Estimates, from a fitted model

ML-estimated Debye temperature Θ_D [K]
Sc5Si4Ir2 (Pbam): 409
Re0.61Mo0.39: 373
Be3Li2Si: 830
BeRh: 538
ZrPt2: 248
ScOs1.7Si2.3: 402
V6N3O19: 345
Cr1.94Fe0.06GeC (P63/mmc): 481
Ti0.5Ta0.5: 188
LuGe4Cl: 267
PtCu4Lu: 272
TbHf2Cu: 222
YV0.198Ru1.782As2 (I4/mmm): 311
NiNd4S8: 301
Co2NdB2C: 477
chromium selenide bromide: 213
V2Fe0.85Te0.4Se3.6 (C2/m): 252
SrCo1.87Ni0.13As2 (I4/mmm): 263
Nb3LaO9: 494
Co0.96Fe0.04: 452
Ga4La: 301
EuSi2Fe2: 365
CdBeSi2P4: 467
Fe0.08Ni0.92: 458
SnAgZr4: 283
CsAsWO6: 300
Li10.4Dy2.6Si4: 438
WNi: 401
TmGe6H6: 301
I1.88S0.12O4: 201
PtZnCa3O6: 438
Ag4GdAs12 (Im-3): 246